Estimated by a model fitted to DFT

- 3C-SiC (F-43m), complex of beryllium replacing a silicon atom and a phosphorus atom occupying a silicon site: estimated HSE06 energy lowering upon pairing, Be_Si(-1) + P_Si(+1) → Be_Si–P_Si(0) 0.57 eV
- sapphire (Al2O3), substitutional I on the O site and a single N atom replacing O on neighbouring sites: surrogate HSE06 binding energy (positive if they attract) (I_O(+1) + N_O(+2) → I_O–N_O(+3)) 0.47 eV